# ML estimates for materials that may not exist

Formula  Space group  Theory  Resistivity ρ at 300 K [micro-ohm cm]
FeMnB  #62  ML-PBEsol  42.3
ordered Ta0.5Nb2.5Ge  #115  ML-r2SCAN  117
Hg2Hf3C2  #87  ML-PBEsol  22.3
Mo3Nb2Ti3Ta4  #99  ML-r2SCAN  39.0
Pt16Ru3Pd11Sr6  #139  ML-PBEsol  49
Mn2V  #141  ML-PBEsol  36.0
Ti2Fe6Si4Pt  #1  ML-PBEsol  137
Y5Sb3  P4/nmm  ML-PBEsol  47
W9Ga7Er14C8  #12  ML-PBEsol with spin–orbit coupling  105
Ba3U3Al11Si6Rh6  #139  ML-PBEsol  83
Ru3NiSi4  P3  ML-r2SCAN  66
FeThB4  #55  ML-r2SCAN  40.6
LiMg3  R32  ML-PBEsol  8.1
RhZn  Pm-3m  ML-r2SCAN  4.7
Sc5Si3S  #193  ML-r2SCAN  105
Cu19In2Al6Li3  #225  ML-PBEsol  8.4
Pt2PdSnNi2Dy3  #189  ML-r2SCAN  35.7
MnCo2Si  #123  ML-PBEsol  14.5
Rh6MgP4  #227  ML-r2SCAN  76
Ag2Te2Se3  #12  ML-PBEsol  71
Ca3Ag  #139  ML-r2SCAN  15.5
AgZr2Sc  #51  ML-r2SCAN  60
InNi2Ca2  #71  ML-r2SCAN  17.9
Co7Nb  #225  ML-PBEsol with spin–orbit coupling  26.2